The numbers that follow are not calculations or measurements: all are machine-learned estimates of what the specified method would give. Some random noise has been added.

Estimated r2SCAN | the Se-on-Si substitution at an interface site in the HfZn2/Si(110) stack (remark: an idealized interface) | segregation energy (minimum dopant energy over interface sites minus its energy within the semiconductor) | -2.38 eV
Result for interstitial C placed at the HfRh3 (relaxed from COD 1537856)-on-Si(110) interface (remark: an idealized interface), estimated r2SCAN level, segregation energy (final minus initial energy as the dopant leaves the semiconductor interior for the best interface site): -2.07 eV.
Turning to an extra vanadium atom between lattice sites at an interface site in the amorphous B0.9Hf0.1O1.55/Si(001) stack (remark: an idealized interface; a learned potential made the glass), the estimated r2SCAN interfacial segregation energy (energy at the preferred interface site, taking the semiconductor interior as zero) amounts to about -0.23 eV.
If estimated r2SCAN is used for S on a host lattice site at the VRh3/SiGe(001) interface (remark: an idealized interface), the resulting best-site segregation energy (interface minus semiconductor interior) is -2.51 eV.
Within estimated r2SCAN, the segregation energy (final minus initial energy as the dopant leaves the semiconductor interior for the best interface site) for the Zn_Si substitutional defect placed at the NbGe2 (CrSi2 type)-on-Si(001) interface (remark: an idealized interface) comes to -1.6 eV.
Estimated r2SCAN | Na at an interstitial site placed at the In-on-Si(111) interface (remark: an idealized interface) | solute segregation energy (energy with the dopant at its preferred interface site less that with it in the semiconductor) | -1.78 eV
The estimated r2SCAN number for the solute segregation energy (energy with the dopant at its preferred interface site less that with it in the semiconductor) of an interface between Zr5Si3 and Ge(110) containing the B_Ge substitutional defect (remark: an idealized interface) is about -0.36 eV.
